Estimates, from a fitted model

For each compound: ML-estimated static dielectric constant; ML-estimated ion-clamped dielectric constant
Cr1 Fe2 O6 (Pbcn, #60): 16.9 6.7
CsBaB5O9: 6.1 2.59
Sr0.08Ba0.92SnGe3O9: 8.6 2.93
ordered Ba0.5Sr0.5TeO4: 10.5 3.23
O1 P2 Si2: 9.3 6.3
Zn4.71GaSn0.29O7: 9.3 3.63
Cr1 Ge3 S9 Tl2: 12.1 6.1
Cr1 O6 Se1 Tb1: 12.2 3.94